Machine-learning estimates, not calculations

crystal & theory & remark & work of separation [J m-2] \\
\hline
OsB2 (110) covered by Sb (0001) & ML-r²SCAN+rVV10 & this method has passed no lab check, and failed one on pairs that react & 1.2 \\
CuTe (001) (Pmmn)/ScCl3 (0001) (R-3) interface & ML-r²SCAN+rVV10 & this method failed a lab check: work of separation & 0.2 \\
RhTe (10-11) (P6_3/mmc)/Mo (111) (Im-3m) interface & ML-r²SCAN+rVV10 & - & 3.9 \\
CuI (100) (F-43m)/SrF2 (110) (Fm-3m) interface & ML-r²SCAN+rVV10 & - & 0.3 \\
Fm-3m Ni(100) on C2/m AlNbO4(001) & ML-r²SCAN+rVV10 & this method failed a lab check: work of separation & 1.1 \\
P21/c MoO2(10-1) on P63/mmc WS2(0001) & ML-r²SCAN+rVV10 & this method failed a lab check: work of separation & 0.2 \\
P21/c Co2Al9(101) on P3121 IrGe4(0001) & ML-r²SCAN+rVV10 & - & 2.7 \\
C49-type TiSi2 (111) covered by Rh (001) & ML-r²SCAN+rVV10 & this method has passed no lab check, and failed one on pairs that react & 4.9 \\
Co2MnSi (110) (Fm-3m)/CrB4 (101) (Pnnm) interface & ML-r²SCAN+rVV10 & - & 3.8 \\
Al (100) (Fm-3m)/SrSn (010) (Cmcm) interface & ML-r²SCAN+rVV10 & - & 1 \\
Pd (100) (Fm-3m)/InN (10-10) (P6_3mc) interface & ML-r²SCAN+rVV10 & this method failed a lab check: work of separation & 2.5 \\
P213 RhSi(111) on P-6m2 MoP(0001) & ML-r²SCAN+rVV10 & - & 4.9 \\
SiO2 (101) (P4_12_12)/CdSe (0001)A (P6_3mc) interface & ML-r²SCAN+rVV10 & - & 1.4 \\
Pr2O2S (01-11) (P-3m1)/Sm2O2S (01-11) (P-3m1) interface & ML-r²SCAN+rVV10 & - & 1.7 \\
SrRuO3 (100) (Pnma)/P (010) (Cmce) interface & ML-r²SCAN+rVV10 & this method failed a lab check: work of separation & 0.8 \\
NiTe2 (0001) (P-3m1)/LiBr (100) (Fm-3m) interface & ML-r²SCAN+rVV10 & this method failed a lab check: work of separation & 0.2 \\
HfTe3 (001) (P2_1/m)/Zr5Si3 (10-11) (P6_3/mcm) interface & ML-r²SCAN+rVV10 & - & 2.2 \\
TiO (201) (C2/m)/In (110) (I4/mmm) interface & ML-r²SCAN+rVV10 & - & 1.7 \\
LaFeO3 (110) (Pnma)/CaCN2 (01-12) (R-3m) interface & ML-r²SCAN+rVV10 & - & 0.8 \\
P4/nmm ZrSiS(001) on P4/mmm K2PtCl4(001) & ML-r²SCAN+rVV10 & this method failed a lab check: work of separation & 0.2 \\
Pm-3m FeNi3(100) on P63/mmc Re(10-11) & ML-r²SCAN+rVV10 & - & 6 \\
Ni2Si (100) (Pnma)/YbSi2 (10-11) (P6/mmm) interface & ML-r²SCAN+rVV10 & - & 3 \\
Fm-3m Pt(111) on Pm-3m Ba3SnO(100) & ML-r²SCAN+rVV10 & - & 2.7 \\
I4/mcm Mo5Si3(110) on P-3m1 TiTe2(0001) & ML-r²SCAN+rVV10 & - & 1.4 \\
TaB2 (10-11) (P6/mmm)/BaTiF6 (11-20) (R-3m) interface & ML-r²SCAN+rVV10 & this method failed a lab check: work of separation & 0.5 \\
Bi3Se4 (0001) (R-3m)/PtSe2 (0001) (P-3m1) interface & ML-r²SCAN+rVV10 & - & 0.3 \\
Ce2N2Se (01-11) (P-3m1)/MgTe (11-20) (P6_3mc) interface & ML-r²SCAN+rVV10 & - & 0.6 \\
Fd-3m Si(111) on R-3m RbLuS2(0001) & ML-r²SCAN+rVV10 & - & 0.3 \\
ZrIr3 (100) (Pm-3m)/W (100) (Pm-3n) interface & ML-r²SCAN+rVV10 & - & 6.2 \\
P4/mbm Nb3Si2(110) on Fm-3m Ag(110) & ML-r²SCAN+rVV10 & - & 2.7 \\
Ti3O (0001) (P-31c)/Ta5N6 (0001) (P6_3/mcm) interface & ML-r²SCAN+rVV10 & - & 3.1 \\
FeRh (110) (Pm-3m)/Zn2SnO4 (001) (Imma) [spinel (100)] interface & ML-r²SCAN+rVV10 & this method failed a lab check: work of separation & 2.2 \\